Surrogate-model predictions

NaTl-type LiGa(111) on top of cubic SrPd$_2$(100)
functional: estimated r2SCAN+rVV10
ideal work of separation (W$_{sep}$): 1.87 J/m^2

orthorhombic YSi(111) on top of rhombohedral RbLaSe$_2$(10-14)
functional: estimated r2SCAN+rVV10
remark: this method failed a lab check: work of separation
ideal work of separation (W$_{sep}$): 0.89 J/m^2